Estimated by a model fitted to DFT

With ML-predicted r²SCAN+rVV10, we obtain for fcc Ni(110)/fcc Cu(111) a work of separation of 3.5 J/m². Calculations on trigonal PtS2(0001)/perovskite SrBiO3(011) with ML-predicted r²SCAN+rVV10 yield a work of separation of 0.4 J/m². Calculations on CuZn(110) bonded to Ta-terminated TaB2(0001) with ML-predicted r²SCAN+rVV10 (remark: this method has passed no lab check, and failed one on pairs that react) yield a work of separation of 4 J/m². With ML-predicted r²SCAN+rVV10, we obtain for trigonal HfS2(0001)/trigonal MgO2H2(0001) a work of separation of 0.3 J/m². Calculations on P4/mmm BaNb4O6(001) on Fm-3m LaN(100) with ML-predicted r²SCAN+rVV10 (remark: this method failed a lab check: work of separation) yield a work of separation of 1.6 J/m². Calculations on rhombohedral PdCoO2(01-15)/rhombohedral NaBiO3(0001) with ML-predicted r²SCAN+rVV10 (remark: this method failed a lab check: work of separation) yield a work of separation of 1.5 J/m². With ML-predicted r²SCAN+rVV10, we obtain for monoclinic NbAs2(10-1)/hexagonal MoC(11-20) a work of separation of 2.2 J/m². With ML-predicted r²SCAN+rVV10, we obtain for cubic HfN(100)/cubic SiC2N4(100) (remark: this method failed a lab check: work of separation) a work of separation of 2.4 J/m². Calculations on P-3m1 ZrSe2(0001) on P21/c LaVO4(010) with ML-predicted r²SCAN+rVV10 yield a work of separation of 0.3 J/m². With ML-predicted r²SCAN+rVV10, we obtain for D0a TaNi3(001)/trigonal SrZn2P2(10-11) (remark: this method failed a lab check: work of separation) a work of separation of 1.9 J/m². Calculations on α2-Ti3Al(0001)/cubic MgPd(111) with ML-predicted r²SCAN+rVV10 yield a work of separation of 3.4 J/m². Calculations on hexagonal WC(10-10)/hexagonal AlN(10-10) with ML-predicted r²SCAN+rVV10 (remark: this method failed a lab check: work of separation) yield a work of separation of 2.2 J/m². With ML-predicted r²SCAN+rVV10, we obtain for cubic ScPt3(100)/perovskite NdRhO3(001) (remark: this method failed a lab check: work of separation) a work of separation of 3 J/m². With ML-predicted r²SCAN+rVV10, we obtain for bcc Ta(110)/tetragonal ZnGeAs2(110) (remark: this method failed a lab check: work of separation) a work of separation of 2.9 J/m². With ML-predicted r²SCAN+rVV10, we obtain for Ti(0001) on TaN-ended Ta2N(10−11) (ε-Fe2N structure) (remark: this method has passed no lab check, and failed one on pairs that react) a work of separation of 4.6 J/m². Calculations on Zr(0001) bonded to ThO2(111) with ML-predicted r²SCAN+rVV10 (remark: this method failed a lab check: a work of adhesion's change between two substrates) yield a work of separation of 1.7 J/m². With ML-predicted r²SCAN+rVV10, we obtain for monoclinic MoO2(010)/4H SiC(11-20) (remark: this method failed a lab check: work of separation) a work of separation of 3.2 J/m². Calculations on fcc Pt(100)/hexagonal CaAgAs(10-10) with ML-predicted r²SCAN+rVV10 (remark: this method failed a lab check: work of separation) yield a work of separation of 3.2 J/m². With ML-predicted r²SCAN+rVV10, we obtain for R-3m PdCoO2(0001) on P42/n Nb3Si(100) a work of separation of 5 J/m². With ML-predicted r²SCAN+rVV10, we obtain for hexagonal Ho(10-11)/orthorhombic BaBr2(001) (remark: this method failed a lab check: work of separation) a work of separation of 0.7 J/m². With ML-predicted r²SCAN+rVV10, we obtain for Ni(111) on LaScO3(010) (orthorhombic perovskite structure) (remark: this method failed a lab check: a work of adhesion's change between two substrates) a work of separation of 1.4 J/m². With ML-predicted r²SCAN+rVV10, we obtain for Sr(111) bonded to V-terminated SrVO3(001) (remark: this method has passed no lab check, and failed one on pairs that react) a work of separation of 2.3 J/m². With ML-predicted r²SCAN+rVV10, we obtain for cubic MgPd(110)/monoclinic ZnSiO3(110) (remark: this method failed a lab check: work of separation) a work of separation of 1.4 J/m². Calculations on monoclinic TaSe3(10-1)/hexagonal AuSn(10-11) with ML-predicted r²SCAN+rVV10 yield a work of separation of 0.5 J/m².